* CuFeGaGeO6 (Cm): ML-r2SCAN+U hole mass 6.0 m_e
* Li5CaF7 (Cmm2): ML-r²SCAN hole mass 7.5 m_e
* Cs2Pb2BrCl5 (Amm2): ML-r2SCAN+rVV10 hole mass 0.262 m_e
* C10H11NTe (P-1): ML-HSE06 with spin-orbit coupling where it matters, averaged at 300 K, over all directions mean hole mass in HSE06 3.7 mₑ
* BaIn2ZrF8 (P2/m): ML-r²SCAN hole mass 1.50 m_e
* TiRaN2 (I-42d): ML-r²SCAN hole mass 1.13 m_e
* Y2TiSn2Se4S5 (Pnma): ML-r²SCAN hole mass 0.85 m_e
* Hg2GeBi4Te2S8 (F-43m): ML-r²SCAN hole mass 1.19 m_e
* Ca3MgO4 (Pmn21): ML-r²SCAN hole mass 3.07 m_e
* Ba2Ra2HfTiPb2S12 (P-1): ML-r2SCAN, averaged at 300 K, over all directions mean hole mass 1.24 mₑ
* C16H12NiO12 (P-1): ML-r2SCAN+rVV10 hole mass 7.0 m_e
* AgNiBiS3 (P212121): ML-r²SCAN hole mass 1.70 m_e
* In2CrSnI4 (C2/m): ML-r2SCAN+rVV10 hole mass 0.63 m_e
* C18H14ClNO3 (P21): ML-r2SCAN+rVV10 hole mass 10.4 m_e
* MgMn2SiF12 (P63/mmc): ML-r2SCAN+rVV10, averaged at 300 K mean hole mass 8.3 mₑ
* Sr2Bi4Cu2Fe2O13 (C2/c): ML-r2SCAN+U hole mass 4.4 m_e